Machine-learning estimates, not calculations

Within ML-predicted r²SCAN+rVV10, the NiAl(110)/MoB2(01−12) (rhombohedral MoB2 structure) interface (remark: this method has passed no lab check, and failed one on pairs that react) is found to have a separation work of 3.01 J/m^2.

the monoclinic NbSe3(10-1)/bcc W(100) interface was studied in ML-predicted r²SCAN+rVV10, where its ideal work of separation (W_sep) equals 2.47 J/m^2.